Calculated results with some random noise added

Calculations on a Mg atom occupying a Si site next to a Si vacancy in 4H-SiC with approximate HSE06 (remark: Mg_Si–v_Si(-3) can rearrange into a lower defect; Mg_Si–v_Si(-4) may not be converged; Mg_Si–v_Si can rearrange into a lower defect) yield an energy of the -3/-4 transition above the valence band top of 3.36 eV. With approximate HSE06, we obtain for N on O's site next to Ti on Hf's site in monoclinic HfO2 an energy of the +2/-1 transition above the valence band top of 1.86 eV. With approximate HSE06, we obtain for Ca on Al's site in wurtzite AlN (space group P63mc) a E(0/-1) − E_VBM of 1.25 eV. Calculations on a complex of a B atom occupying a Si site and Zr substituting for Si in α-quartz SiO2 with approximate HSE06 yield a thermodynamic charge transition level (0/-1) from the valence band of 2.06 eV.